Surrogate-model predictions

InGaZnO4 [P2/m], Mg on Zn's site next to Sb on Ga's site, an ordered alloy / ML-HSE06 / binding energy with pair and constituents neutral: 0.01 eV
zinc-blende GaAs, magnesium replacing a gallium atom paired with a Fe_i interstitial / ML-estimated HSE06 (remark: shallow levels aren't counted) / transition level above valence band (0/-1): 1.09 eV
silicon, N on Si's site next to interstitial Be / ML-predicted HSE06 (remark: shallow levels aren't counted) / transition level above valence band (+1/-1): 1.02 eV
wurtzite AlN, 1NN complex of the Co interstitial with a vacant Al site / ML-estimated HSE06 / energy released by the reaction v_Al(-2) + Co_i(+1) → v_Al–Co_i(-1): 3.93 eV
SnO [P4/nmm], migration of interstitial bromine, tetragonal, charge +1 / ML-r2SCAN / migration barrier: 0.74 eV
HfZrO4 [Pc], nearest-neighbour pair of the Mn interstitial and substitutional W on the Hf site, an ordered alloy / surrogate HSE06 (remark: shallow levels aren't counted) / transition level above valence band (+4/+3): 2.2 eV
monoclinic HfO2 [P21/c], Be at a site normally held by Hf immediately neighbouring C occupying one Hf site / ML-HSE06 / binding energy (attraction positive) for Be_Hf(+1) + C_Hf(+1) → Be_Hf–C_Hf(+2): 1.4 eV
β-Ga2O3, C at a site normally held by O in the first coordination shell of substitutional Ge on the Ga site / ML-predicted HSE06 (remark: shallow levels aren't counted) / thermodynamic +5/+1 level above the valence band: 1.95 eV